# Learned estimates of DFT results for real and hypothetical materials

As-Se-Ga-Al-Sb glass (37 at.% Se, 7 at.% Ga, 6 at.% Al and 5 at.% Sb, balance As) was studied in an ML model of a learned potential, where its mass density (ρ) equals 4.54 g/cm³.
Within an ML model of a learned potential, gallium tantalum scandium oxide glass (Ga₀.₅₄Ta₀.₃₈Sc₀.₀₈O₁.₈₈) is found to have a mass density (ρ) of 5.51 g/cm³.